Machine-learning estimates, not calculations

Compound & Symmetry & Case & Theory & Remark & Energy of the -1/-2 transition below the conduction band bottom [eV] \\
\hline
zinc-blende AlAs & F-43m & Zn atom occupying an Al site beside Na substituting for Al & ML-predicted HSE06 & shallow levels aren't counted & 1.3 \\